Machine-learning estimates, not calculations

Q: What does ML-predicted HSE06 give for a defect pair of a Fe interstitial defect and a F-on-O substitution (Fe<sub>i</sub>–F<sub>O</sub>) in ferroelectric orthorhombic HfO<sub>2</sub>?
A: The E<sub>b</sub> (F<sub>O</sub><sup>+1</sup> + Fe<sub>i</sub><sup>+1</sup> → (F<sub>O</sub>-Fe<sub>i</sub>)<sup>+2</sup>, positive = bound) is -0.13 eV.

Q: What does surrogate HSE06 give for As on O's site next to B on Zr's site in monoclinic ZrO2 (P21/c)?
A: The E<sub>b</sub> (As<sub>O</sub><sup>+7</sup> + B<sub>Zr</sub><sup>0</sup> → (As<sub>O</sub>-B<sub>Zr</sub>)<sup>+7</sup>, positive = bound) is 3.71 eV.